Predictions of a model fitted to DFT for possibly hypothetical materials:

At the ML-HSE06 with spin–orbit coupling level, InAs0.375P0.625/In0.1875Al0.5Ga0.3125As0.4375P0.5625 on InP(001) (remark: this method failed a lab check) shows an electron barrier from InAs₀.₃₇₅P₀.₆₂₅ into In₀.₁₈₇₅Al₀.₅Ga₀.₃₁₂₅As₀.₄₃₇₅P₀.₅₆₂₅ of 0.50 eV. At the ML-r2SCAN with HSE06 band edges level, an In-on-Cd antisite defect (InCd) in CdIn₄As₄Se (R3m) (remark: further charges may be stable) shows a charge-state transition level (0/1+) referenced to the VBM of 0.44 eV. According to ML-r2SCAN+rVV10, CuAu(101) bonded to B-terminated AlB₂(10−14) (remark: this method failed a lab check) has a reversible work per unit area to separate the interface into two free surfaces of 2.53 J/m^2. According to ML-r2SCAN+rVV10 with HSE06 band edges, the H interstitial (Hᵢ) in Bi₂Se₂S (R3m) (in the growth environment that most promotes this defect) (remark: further charges may be stable) has a defect formation energy E^f for a mid-gap Fermi level of 0.73 eV.